Machine-learning estimates, not calculations

orthorhombic Zn₂SnO₄(001) [spinel (100)] deposited on pyrite-type RuSe₂(100) | ML-predicted r2SCAN+rVV10 | work per unit area to separate the interface into two free surfaces 0.81 J/m^2
monoclinic Nb₂Se(100) deposited on hexagonal Re(101̄0) | ML-predicted r2SCAN+rVV10 | work per unit area to separate the interface into two free surfaces 3.05 J/m^2
tetragonal Ti₄O₅(001) deposited on tetragonal HgCdTe₂(001) [zincblende (100)] | ML-predicted r2SCAN+rVV10 (remark: this method failed a lab check: work of separation) | work per unit area to separate the interface into two free surfaces 0.91 J/m^2
orthorhombic PdSi(011) deposited on orthorhombic NbB(111) | ML-predicted r2SCAN+rVV10 | work per unit area to separate the interface into two free surfaces 3.4 J/m^2
hexagonal Pd₂Si(0001) deposited on cubic SrF₂(111) | ML-predicted r2SCAN+rVV10 (remark: this method failed a lab check: work of separation) | work per unit area to separate the interface into two free surfaces 0.48 J/m^2
tetragonal MgF₂(101) deposited on cubic Li₂Te(111) | ML-predicted r2SCAN+rVV10 | work per unit area to separate the interface into two free surfaces 0.44 J/m^2
P-6m2 TaN(10-11) on P4/mmm MnPd(110) | ML-predicted r2SCAN+rVV10 | work per unit area to separate the interface into two free surfaces 3.7 J/m^2
orthorhombic Ru₅Si₃(100) deposited on α-W(110) | ML-predicted r2SCAN+rVV10 | work per unit area to separate the interface into two free surfaces 5.55 J/m^2